A fitted model's guesses (not first-principles results).

1. olivine-type LiCoAsO4: ML-HSE06 optical dielectric constant 3.2
2. monoclinic Bi3HfNbO9 (bismuth hafnium niobium oxide) (C2, #5): ML-r2SCAN clamped-ion permittivity ε∞ computed with the r2SCAN functional 5.6
3. cubic Zn3BeSe4 (zinc beryllium selenide) (F-43m, #216): ML-r2SCAN optical dielectric constant 6.2
4. monoclinic AlZrF7 (aluminum zirconium fluoride) (P2_1, #4): ML-r²SCAN0 optical dielectric constant 2.1
5. rhombohedral Mg9VO11 (magnesium vanadium oxide) (R3c, #161): ML-r²SCAN+U and HSE06 optical dielectric constant 3.3
6. rhombohedral Ra2Ca(BO3)2 (R-3c, #167): ML-r2SCAN clamped-ion permittivity ε∞ computed with the r2SCAN functional 3.2
7. monoclinic Al(TeO3)F (P2_1/m, #11): ML-r2SCAN optical dielectric constant 3.4
8. tetragonal Sr2Mg2GeSi (P4mm, #99): ML-r2SCAN optical dielectric constant 15